# Approximate values from a learned model for materials that may not exist

According to ML-r2SCAN+U, Y₂CuMnO₆ (Imm2, no. 44) has a largest phonon DOS gap of 0 cm⁻¹.

According to ML-DD-r2SCANH with spin-orbit coupling, CsNiH₃ (P2₁/c, no. 14) has an E_g^dir − E_g (DD-r2SCANH) of 0.057 eV.

According to ML-r2SCAN+rVV10 with HSE06 band edges, copper diselenide (101) (Pnnm)/lithium hydride (100) (Fm3̄m), fit 2 (remark: this method failed a lab check) has a hole Schottky barrier of 0.52 eV.

According to ML-r²SCAN, SrGa₄Au₇ (P4̄b2, no. 117) has a plasmonic quality factor −ε_1/ε_2 at 633 nm of 0.67.

At the ML-r²SCAN level, Hf₆CoRu₅ (Immm, no. 71) shows a R at λ = 450 nm of 46.9 %.

At the ML-r²SCAN level, V7CoMoOs2Cl (Fm-3m) shows an elastic constant C11 of 370 GPa.

According to ML-r²SCAN, Au₂Ru (Cmc2₁, no. 36) has a formation energy with SOC of 0.16 eV per atom.

At the ML-r²SCAN level, Ga₃O₃(VO₄) (R3m, no. 160) shows a vibrational free energy F_vib at T = 298 K of 49 meV/atom.